At the ML-r²SCAN level, Br2Co2HNa5Se4 in P-1, No. 2 shows an effective mass of electrons of 11.8 m_e.

At the ML-r²SCAN level, AgO5SmU in P-1, No. 2 shows an effective mass of electrons of 21.0 m_e.